Mo5O36Sm14 (C2), interstitial H atom | ML-HSE (remark: further charges may be stable; 4f levels left out) | (0/1-) defect level above the top of the valence band 3.53 eV
AlP (aluminium phosphide) (F-43m), Be substituting for Al | ML-r2SCAN with HSE06 band edges (remark: further charges may be stable) | (0/1-) defect level above the top of the valence band 0.21 eV
Cu3NbO2S2 (P-1), Nb vacancy | ML-r2SCAN with HSE06 band edges (remark: further charges may be stable) | (0/1-) defect level above the top of the valence band 0.62 eV
ZnTe (zinc telluride) (P63mc), N substituting for Te | ML-HSE (remark: further charges may be stable) | (0/1-) defect level above the top of the valence band 0.08 eV
ordered InAs0.875P0.125 (F-43m), Ge substituting for As | ML-HSE (remark: further charges may be stable) | (0/1-) defect level above the top of the valence band 0.06 eV
GeHfSe3 (R-3), Nb substituting for Hf | ML-r2SCAN+rVV10 with HSE06 band edges (remark: further charges may be stable) | (0/1-) defect level above the top of the valence band 0.73 eV
Li8PbO6 (octalithium plumbate) (R-3), Co substituting for Li | ML-r2SCAN with HSE06 band edges (remark: further charges may be stable) | (0/1-) defect level above the top of the valence band 3.65 eV
Nd2O3 (Ia-3), O vacancy | ML-DD-RSH-CAM (remark: further charges may be stable; 4f levels left out) | (0/1-) defect level above the top of the valence band 5.87 eV
ordered BeSn0.5Si0.5As2 (I-4), Li substituting for Be | ML-HSE (remark: further charges may be stable) | (0/1-) defect level above the top of the valence band 0.03 eV
AsCa4OSb (I4mm), C substituting for As | ML-HSE (remark: further charges may be stable) | (0/1-) defect level above the top of the valence band 0.67 eV
Bi3O12SbTi3 (R32), S substituting for Bi | ML-r2SCAN with HSE06 band edges (remark: further charges may be stable) | (0/1-) defect level above the top of the valence band 2.29 eV
Ga6O14Sr5 (P21/c), N substituting for O | ML-r2SCAN with HSE06 band edges (remark: further charges may be stable) | (0/1-) defect level above the top of the valence band 2.44 eV
As2CaHg2 (P-3m1), Li substituting for Ca | ML-DD-RSH-CAM (remark: further charges may be stable) | (0/1-) defect level above the top of the valence band 0.00 eV
B3KN3S4 (C2/m), N vacancy | ML-r2SCAN with HSE06 band edges (remark: further charges may be stable) | (0/1-) defect level above the top of the valence band 1.76 eV
Cs3ZnH5 (I4/mcm), interstitial Cu | ML-HSE (remark: further charges may be stable) | (0/1-) defect level above the top of the valence band 3.24 eV
Ca3B2N4 (Pnnm), Be on B's site | ML-r2SCAN with HSE06 band edges (remark: further charges may be stable) | (0/1-) defect level above the top of the valence band 0.85 eV
GaAs (gallium(III) arsenide) (P63mc), N substituting for As | ML-HSE (remark: further charges may be stable) | (0/1-) defect level above the top of the valence band 1.45 eV
ordered In0.125Al0.875N (Cm), Mg substituting for In | ML-DD-RSH-CAM (remark: further charges may be stable) | (0/1-) defect level above the top of the valence band 1.20 eV
Ge2In3O18Sb2Sr3Y (P321), Al substituting for Ge | ML-r2SCAN with HSE06 band edges (remark: further charges may be stable) | (0/1-) defect level above the top of the valence band 1.35 eV
ordered SrBr0.5Cl1.5 (R-3m), Cl vacancy | ML-HSE (remark: further charges may be stable) | (0/1-) defect level above the top of the valence band 5.62 eV
Sr3AlP3 (Cmce), Pm on Sr's site | ML-r2SCAN+rVV10 with HSE06 band edges (remark: further charges may be stable; 4f levels left out) | (0/1-) defect level above the top of the valence band 1.92 eV
ordered Mg0.5Cd0.5Te (Cm), N substituting for Te | ML-r2SCAN+rVV10 with HSE06 band edges (remark: further charges may be stable) | (0/1-) defect level above the top of the valence band 0.18 eV
AlGePSr2 (P21/m), Sb substituting for Ge | ML-DD-RSH-CAM (remark: further charges may be stable) | (0/1-) defect level above the top of the valence band 0.91 eV
Cu2InGaS4 (I-4), La on In's site | ML-r2SCAN with HSE06 band edges (remark: further charges may be stable) | (0/1-) defect level above the top of the valence band 1.90 eV